Estimates, from a fitted model

Ba₃GeP₇ -> ML-estimated phonon thermal conductivity: 0.95 W m⁻¹ K⁻¹

Similarly, the ML-estimated lattice part of the thermal conductivity of Eu₀.₄₆₀₈Ba₀.₄₉₉₂Fe₄Sb₁₁.₉₄ is 1.3 W/(m K).